# Values estimated by a neural network (not simulated directly)

At the ML-r²SCAN + SOC level, PdRb2F6 [Fm-3m] shows a r2SCAN gap with the coupling of 2.79 eV.
According to ML-r²SCAN + SOC, CsCuNBr3 [C2/c] has a r2SCAN gap with the coupling of 2.02 eV.
According to ML-r²SCAN + SOC, Pb2Pd4Ta2Ba13O30 [P21/c] has a r2SCAN gap with the coupling of 1.94 eV.
At the ML-r²SCAN + SOC level, Ru4ZrSrSe3O7 [P1] shows a r2SCAN gap with the coupling of 0.30 eV.
According to ML-r²SCAN + SOC, Fr3NaBe2F8 [P-3m1] has a r2SCAN gap with the coupling of 7.30 eV.
According to ML-r²SCAN + SOC, NbInCaO5 [Fmmm] has a r2SCAN gap with the coupling of 3.05 eV.
According to ML-r²SCAN + SOC, Sc3Yb2Cs15F30 [R-3m] has a r2SCAN gap with the coupling of 1.33 eV.
According to ML-r²SCAN + SOC, Ag4Te3Se2S6Cl [P-1] has a r2SCAN gap with the coupling of 0.45 eV.
At the ML-r²SCAN + SOC level, La3AsO7 [P-1] shows a r2SCAN gap with the coupling of 3.68 eV.
At the ML-r²SCAN + SOC level, ThBr3Pd [C2/m] shows a r2SCAN gap with the coupling of 0.87 eV.
According to ML-r²SCAN + SOC, C10H16Br6As2P2 [Pm] has a r2SCAN gap with the coupling of 2.67 eV.
According to ML-r²SCAN + SOC, RaSb [P-62m] has a r2SCAN gap with the coupling of 0.38 eV.